# ML estimates for real and hypothetical materials (not calculations)

At the ML-r²SCAN level, Sc2Cu7 (R-3m) shows an atomization energy per atom of 4.11 eV/atom.

At the ML-r²SCAN level, Y2Si3Fe (Pmm2) shows an atomization energy per atom of 5.13 eV/atom.

At the ML-r²SCAN level, YFe(BO3)2 (Ibam) shows an atomization energy per atom of 6.52 eV/atom.

At the ML-r²SCAN level, Cu3Rb5S4 (R-3m) shows an atomization energy per atom of 3.19 eV/atom.